formula, space group, system, method, remark, result
amorphous SiO2/HfO2 stack with an oxide layer whose cations are 75% zirconium and 25% technetium, -, -, ML-DFT-r2SCAN, a learned potential made the glass; this method failed a lab check; the HfO2 is largely crystalline, threshold-voltage change (ΔV_TH) -0.213 V
monoclinic RbMgAsO4, "P21, No. 4", -, ML-DFT-r2SCAN, -, static ε_r 6.24
α-magnesium sulfate, -, Nb(O), ML-DFT-HSE06, further charges may be stable, (1+/0) charge transition level above the VBM 4.00 eV
Mg4Ta2O9(0001) contacted by TiAlN2(001) [rock salt (100)], -, -, ML-r2SCAN+rVV10 with HSE06 band edges, this method failed a lab check, Schottky barrier to the conduction band 0.49 eV
monolayer SnS on a Cu(100) electrode, -, -, ML-r2SCAN+rVV10 with HSE06 band edges, this method failed a lab check, Schottky barrier to the conduction band 0.76 eV
monolayer SnS on a ZrTe2 electrode, -, -, ML-r2SCAN+rVV10, -, unrelaxed interfacial cleavage energy 0.31 J/m²
Cs2CdGeO4, Pmn21, -, ML-r2SCANh, -, optical dielectric constant 3.04
triclinic Y3V2BO10, "P-1, No. 2", -, ML-DFT-HSE06, -, optical dielectric constant 4.08
Sn(100) on Si3N4(10−10) (β-silicon nitride structure), -, -, ML-r2SCAN+rVV10, this method failed a lab check, work of separation W_sep 1.37 J/m²
AuGa2–6H-SiC(0001) interface, -, -, ML-r2SCAN with HSE06 band edges, this method failed a lab check, Schottky barrier to the conduction band 1.18 eV
orthorhombic Ca3Bi4Al4, "Immm, No. 71", "neutral V(Ca), at the Ca-rich extreme", ML-DFT-r2SCAN, -, E_f 1.81 eV
NiAl(110) on TiSi2(010) (C54 structure), -, -, ML-r2SCAN+rVV10, this method failed a lab check, work of separation W_sep 2.87 J/m²
triclinic C12H8IF3N2O3, "P-1, No. 2", -, ML-DFT-HSE06, -, predicted E_gap 3.60 eV
LaRh3–Ge(110) interface, -, -, ML-r2SCAN with HSE06 band edges, this method failed a lab check, Schottky barrier to the conduction band 0.64 eV
LiTaO3(11−20) (lithium niobate type) with a CuPd(110) overlayer, -, -, ML-r2SCAN+rVV10 with HSE06 band edges, -, Schottky barrier to the conduction band 1.70 eV
Cu2ZnSiTe4(001) with a Sr3SiO5(110) overlayer, -, -, ML-r2SCAN+rVV10, this method failed a lab check, work of separation W_sep 0.86 J/m²